According to ML-r2SCAN+rVV10, Se₁₅H₁₈INO (P-1, no. 2) has a cohesive energy E_c of 2.77 eV/atom.
According to ML-r²SCAN, Ba₂AgC (Pbam, no. 55) has a cohesive energy E_c of 3.76 eV/atom.
At the ML-r2SCAN+rVV10 level, Sb18Te2Ru3Pt5 (P2/m) shows a cohesive energy E_c of 4.11 eV/atom.
According to ML-r2SCAN+rVV10, CaLaO₂ (R-3m, no. 166) has a cohesive energy E_c of 6.17 eV/atom.
According to ML-r²SCAN, Li2Mo(OH)6 (P21/c) has a cohesive energy E_c of 4.21 eV/atom.
At the ML-r²SCAN level, Ag2ZnGeSe2S2 (C2) shows a cohesive energy E_c of 3.16 eV/atom.
At the ML-r²SCAN level, Ga₂FeAg₈ (Immm, no. 71) shows a cohesive energy E_c of 2.92 eV/atom.
At the ML-r²SCAN level, La₇Si₉Ni₁₂Ir₃Pt₃ (P1, no. 1) shows a cohesive energy E_c of 5.63 eV/atom.
At the ML-r²SCAN level, Ca₂YZn₉ (R-3m, no. 166) shows a cohesive energy E_c of 2.08 eV/atom.
According to ML-r²SCAN, Nb₄N₂SbIn (P-6m2, no. 187) has a cohesive energy E_c of 5.71 eV/atom.
According to ML-r2SCAN+rVV10, NaAgLa₂O₄ (P-3m1, no. 164) has a cohesive energy E_c of 5.68 eV/atom.
According to ML-r²SCAN, Sc₄Ge₂C (Immm, no. 71) has a cohesive energy E_c of 5.37 eV/atom.
At the ML-r2SCAN+rVV10 level, Bi3Te2Se2 (R-3m) shows a cohesive energy E_c of 2.83 eV/atom.
According to ML-r²SCAN, Al₂Fe₃Si₃Ni₄Rh₁₂ (R-3m, no. 166) has a cohesive energy E_c of 5.44 eV/atom.
At the ML-r²SCAN level, Al₇Fe₂₅Co₃Re₃₅Si (P4/mmm, no. 123) shows a cohesive energy E_c of 6.08 eV/atom.
At the ML-r²SCAN level, Cu2Pd3In4 (Ama2) shows a cohesive energy E_c of 3.67 eV/atom.
At the ML-r²SCAN level, LiVCl₅ (P-1, no. 2) shows a cohesive energy E_c of 3.41 eV/atom.
According to ML-r²SCAN, YTa₂AlNi₂O₁₀ (P-1, no. 2) has a cohesive energy E_c of 6.63 eV/atom.
At the ML-r²SCAN level, Sr5Au3 (P4/mmm) shows a cohesive energy E_c of 3.05 eV/atom.
At the ML-r2SCAN+rVV10 level, Cs4Rb8Cd3As2P4 (Cc) shows a cohesive energy E_c of 2.09 eV/atom.
At the ML-r2SCAN+rVV10 level, Ti3LaB5 (P-62m) shows a cohesive energy E_c of 6.37 eV/atom.
At the ML-r²SCAN level, ScVNa (Pnma) shows a cohesive energy E_c of 3.04 eV/atom.
At the ML-r2SCAN+rVV10 level, corrosive sublimate (HgCl₂) (C2/m, no. 12) shows a cohesive energy E_c of 1.94 eV/atom.
At the ML-r²SCAN level, CaSr₂Zr₂O₇ (P4₂/mnm, no. 136) shows a cohesive energy E_c of 6.57 eV/atom.